Machine-learning estimates, not calculations

According to ML-predicted HSE06, a complex of an Y-on-Al substitution and a P-on-O substitution in sapphire (Al₂O₃) (remark: shallow levels aren't counted) has a trap level Et − Ev (3+/2+) of 2.11 eV. According to ML-estimated r2SCAN, diffusion of the Si(O)-v(O) complex in HfO₂ (P2₁/c, #14) (monoclinic, q = -2) has a migration barrier of 3.31 eV. At the ML-estimated HSE06 level, As on C's site next to a vacancy of C in 3C-SiC (F-43m) shows a binding energy Eb (> 0 is attractive) for EF at midgap of -0.25 eV.